Surrogate-model predictions

Q: What does surrogate r²SCAN+rVV10 give for LaOBr (001) on a MgSiAs₂ (001) substrate?
A: The ideal work of separation is 0.29 J/m².

Task: estimate the surrogate r²SCAN+rVV10 result for P-3m1 CaZn2P2(10-11) on P-3m1 MgAl2C2(10-11).
Answer: ideal work of separation 1.06 J/m²

Q: What does surrogate r²SCAN+rVV10 give for Ba₃P₄ (110) on a FeAs₂ (101) substrate?
A: The ideal work of separation is 1.12 J/m².

Q: What does surrogate r²SCAN+rVV10 give for VNi₃ (112) on a RuAl (100) substrate?
A: The ideal work of separation is 5.28 J/m².

Q: What does surrogate r²SCAN+rVV10 give for TaGe₂ (10-10) on an InP (110) substrate (remark: this method failed a lab check: work of separation)?
A: The ideal work of separation is 1.61 J/m².

Task: estimate the surrogate r²SCAN+rVV10 result for HfMo₂ (110) on a Zr₂Se (100) substrate.
Answer: ideal work of separation 2.7 J/m²

Task: estimate the surrogate r²SCAN+rVV10 result for R-3m PdCoO2(01-12) on P4/mmm TiAl(001).
Answer: ideal work of separation 4.73 J/m²

Task: estimate the surrogate r²SCAN+rVV10 result for P-6m2 WN(0001) on R-3m B(11-20) (remark: this method failed a lab check: work of separation).
Answer: ideal work of separation 4.35 J/m²

Q: What does surrogate r²SCAN+rVV10 give for Rh (100) on a BaMoO₄ (001) substrate (remark: this method failed a lab check: work of separation)?
A: The ideal work of separation is 1.03 J/m².

Task: estimate the surrogate r²SCAN+rVV10 result for NiGe (001) on a t-ZrO₂ (100) substrate (remark: this method failed a lab check: work of separation).
Answer: ideal work of separation 1.52 J/m²

Q: What does surrogate r²SCAN+rVV10 give for Zr₃AlN (021) on a GeAsSe (001) substrate (remark: this method failed a lab check: work of separation)?
A: The ideal work of separation is 2.14 J/m².

Task: estimate the surrogate r²SCAN+rVV10 result for NiAl (110) on an IrF₃ (10-14) substrate (remark: this method failed a lab check: work of separation).
Answer: ideal work of separation 3.11 J/m²

Q: What does surrogate r²SCAN+rVV10 give for the CuPd (110)/NbSi₂ (11−21) interface (remark: this method has passed no lab check, and failed one on pairs that react)?
A: The ideal work of separation is 3.71 J/m².

Q: What does surrogate r²SCAN+rVV10 give for Ti₂GaC (0001) on a BiFeO₃ (11-20) substrate (remark: this method failed a lab check: work of separation)?
A: The ideal work of separation is 4.77 J/m².

Task: estimate the surrogate r²SCAN+rVV10 result for P63/mmc MoSe2(0001) on Pm-3m Mg3NF3(100).
Answer: ideal work of separation 0.42 J/m²

Q: What does surrogate r²SCAN+rVV10 give for NbAu₂ (10-10) on a RbHoSe₂ (10-14) substrate (remark: this method failed a lab check: work of separation)?
A: The ideal work of separation is 1.8 J/m².

Q: What does surrogate r²SCAN+rVV10 give for TiAl₃ (112) on a BiTi₈O₇ (010) substrate?
A: The ideal work of separation is 1.87 J/m².

Q: What does surrogate r²SCAN+rVV10 give for SnO₂ (100) on a BP (100) substrate?
A: The ideal work of separation is 2.62 J/m².

Task: estimate the surrogate r²SCAN+rVV10 result for P-43m Cu3TaSe4(100) on I4mm Pb2ZrTiO6(110) [perovskite (100)].
Answer: ideal work of separation 0.9 J/m²

Q: What does surrogate r²SCAN+rVV10 give for BAs (110) on a TiS₃ (10-1) substrate?
A: The ideal work of separation is 0.9 J/m².

Q: What does surrogate r²SCAN+rVV10 give for NbAs (001) on a ScNi₂ (111) substrate?
A: The ideal work of separation is 4.3 J/m².

Q: What does surrogate r²SCAN+rVV10 give for YSe (100) on a Ru₅Si₃ (100) substrate?
A: The ideal work of separation is 2.48 J/m².

Q: What does surrogate r²SCAN+rVV10 give for TiRu (110) on a Ru (10-10) substrate?
A: The ideal work of separation is 5.31 J/m².

Q: What does surrogate r²SCAN+rVV10 give for Pnma Ir2Si(010) on P6/mmm MgB2(0001)?
A: The ideal work of separation is 4.39 J/m².

Task: estimate the surrogate r²SCAN+rVV10 result for HfTe₅ (010) on a TaP (101) substrate.
Answer: ideal work of separation 0.79 J/m²

Q: What does surrogate r²SCAN+rVV10 give for Ge₂As₂Te₅ (0001) on a La₂O₂Te (101) substrate?
A: The ideal work of separation is 0.43 J/m².

Task: estimate the surrogate r²SCAN+rVV10 result for MgO (100) on a BaSnO₃ (110) substrate.
Answer: ideal work of separation 0.9 J/m²

Q: What does surrogate r²SCAN+rVV10 give for TiSi (210) on a W₅Si₃ (100) substrate?
A: The ideal work of separation is 2.6 J/m².

Task: estimate the surrogate r²SCAN+rVV10 result for ThRh₃ (100) on an YZn (100) substrate.
Answer: ideal work of separation 4.6 J/m²

Task: estimate the surrogate r²SCAN+rVV10 result for Fm-3m Ag(111) on Pnma Ca2Ge(100) (remark: this method failed a lab check: work of separation).
Answer: ideal work of separation 1.11 J/m²

Task: estimate the surrogate r²SCAN+rVV10 result for AgGaSe₂ (101) on an AlSb (110) substrate.
Answer: ideal work of separation 0.74 J/m²

Task: estimate the surrogate r²SCAN+rVV10 result for Sm (0001) on a Mo₅Si₃ (110) substrate.
Answer: ideal work of separation 3.39 J/m²